Estimated by a model fitted to DFT

tetragonal CoGa3 (111) with a rhombohedral Bi4Se3 (0001) overlayer by estimated r2SCAN+rVV10 -> W_sep 0.85 J m-2
orthorhombic rubidium trisulfide (110) with a cubic TaIr3 (100) overlayer by estimated r2SCAN+rVV10 (remark: this method failed a lab check: work of separation) -> W_sep 1.96 J m-2
P63/mmc Li3As(0001) on P-3m1 SnSe2(0001) by estimated r2SCAN+rVV10 -> W_sep 0.53 J m-2
monoclinic bismuth vanadate (010) with a cubic PmPo (100) overlayer by estimated r2SCAN+rVV10 (remark: this method failed a lab check: work of separation) -> W_sep 1.4 J m-2
Cmcm LaRh(111) on F-43m BeS(110) by estimated r2SCAN+rVV10 (remark: this method failed a lab check: work of separation) -> W_sep 0.94 J m-2
cubic beryllium selenide (110) with a tetragonal dinickel boride (110) overlayer by estimated r2SCAN+rVV10 (remark: this method failed a lab check: work of separation) -> W_sep 1.67 J m-2
V-terminated trivanadium silicide (111)–nickel monoaluminide (110) interface by estimated r2SCAN+rVV10 (remark: this method has passed no lab check, and failed one on pairs that react) -> W_sep 3.59 J m-2
tetragonal Ga2AsP (100) [zincblende (110)] with a tetragonal bismuth oxyselenide (103) overlayer by estimated r2SCAN+rVV10 -> W_sep 0.76 J m-2
cubic lithium chloride (100) with a hexagonal zinc (0001) overlayer by estimated r2SCAN+rVV10 (remark: this method failed a lab check: work of separation) -> W_sep 0.33 J m-2
hexagonal Zr5Al3C (10-10) with a P-Ti3AlC (100) overlayer by estimated r2SCAN+rVV10 -> W_sep 3.2 J m-2
R-3m RbPrSe2(0001) on P63/mmc Li3As(0001) by estimated r2SCAN+rVV10 -> W_sep 0.46 J m-2
trigonal SrMg2As2 (0001) with an orthorhombic hafnium monosilicide (001) overlayer by estimated r2SCAN+rVV10 (remark: this method failed a lab check: work of separation) -> W_sep 1.37 J m-2
hexagonal copper scandium oxide (10-10) with a cubic MgPd (100) overlayer by estimated r2SCAN+rVV10 (remark: this method failed a lab check: work of separation) -> W_sep 1.27 J m-2
Al2SiO5 (101)–nickel (111) interface by estimated r2SCAN+rVV10 (remark: this method failed a lab check: a work of adhesion's change between two substrates) -> W_sep 0.97 J m-2
P6/mmm VB2(10-11) on Fd-3m ZnGa2O4(110) by estimated r2SCAN+rVV10 (remark: this method failed a lab check: work of separation) -> W_sep 1.54 J m-2
4H-structured silicon carbide (10−10)–scandium (0001) interface by estimated r2SCAN+rVV10 (remark: this method failed its lab check) -> W_sep 4.12 J m-2
hexagonal niobium diselenide (0001) with a trigonal titanium diselenide (0001) overlayer by estimated r2SCAN+rVV10 -> W_sep 0.43 J m-2
TiN(001) on SrMoO4(001) (scheelite structure) by estimated r2SCAN+rVV10 (remark: this method failed a lab check: a work of adhesion's change between two substrates) -> W_sep 0.85 J m-2
cubic silicon (111) with a face-centered cubic actinium (111) overlayer by estimated r2SCAN+rVV10 (remark: this method failed a lab check: work of separation) -> W_sep 3.09 J m-2
P6322 Ni3N(10-11) on Pm-3m LaZn(110) by estimated r2SCAN+rVV10 -> W_sep 3.6 J m-2
P21/c MoO2(100) on P-3m1 SrMg2As2(0001) by estimated r2SCAN+rVV10 (remark: this method failed a lab check: work of separation) -> W_sep 1.42 J m-2
cubic sodium chloride (100) with an orthorhombic Bi2TeO5 (100) overlayer by estimated r2SCAN+rVV10 -> W_sep 0.37 J m-2
triclinic HZO (101) [baddeleyite (-101)] with a tetragonal cobalt distannide (101) overlayer by estimated r2SCAN+rVV10 (remark: this method failed a lab check: work of separation) -> W_sep 0.68 J m-2
cubic lead titanate (100) with a bct indium (101) overlayer by estimated r2SCAN+rVV10 (remark: this method failed a lab check: work of separation) -> W_sep 0.66 J m-2
hexagonal indium nitride (10-10) with a tetragonal tetrapalladium sulfide (100) overlayer by estimated r2SCAN+rVV10 (remark: this method failed a lab check: work of separation) -> W_sep 2.38 J m-2
orthorhombic Pd2B (110) with a face-centered cubic platinum (110) overlayer by estimated r2SCAN+rVV10 -> W_sep 3.36 J m-2
Cmcm TiSi2(010) on I4/mmm NbGa3(112) by estimated r2SCAN+rVV10 -> W_sep 3.03 J m-2
cubic potassium hexachlorostannate (110) with a face-centered cubic gold (110) overlayer by estimated r2SCAN+rVV10 (remark: this method failed a lab check: work of separation) -> W_sep 0.34 J m-2
orthorhombic copper antimony disulfide (001) with a tetragonal praseodymium oxyiodide (001) overlayer by estimated r2SCAN+rVV10 -> W_sep 0.21 J m-2
hexagonal nickel antimonide (10-11) with a B1 neodymium monotelluride (100) overlayer by estimated r2SCAN+rVV10 -> W_sep 1.79 J m-2
P42/mnm CrO2(110) on P63/mmc Zr2N2S(0001) by estimated r2SCAN+rVV10 (remark: this method failed a lab check: work of separation) -> W_sep 1.27 J m-2
cotunnite-type barium hydride (100) with an orthorhombic titanium digermanide (111) overlayer by estimated r2SCAN+rVV10 (remark: this method failed a lab check: work of separation) -> W_sep 1.04 J m-2